Learned estimates of DFT results for possibly hypothetical materials.

## monoclinic Li$_4$Sr$_3$Th$_2$N$_6$(201) surface (space group C2/m)
ML-DFT-r2SCAN results
IP: 2.3 eV

## tetragonal ZnTl$_2$O$_4$(100) surface (space group I$\bar{4}$)
ML-DFT-r2SCAN results
IP: 6.6 eV

## Sr5Cr3O12Cl (space group P63), (10-10) surface
ML-DFT-r2SCAN results
IP: 3.3 eV

## La2HgO4 (space group C2/m), (001) surface
ML-DFT-r2SCAN results
IP: 5.8 eV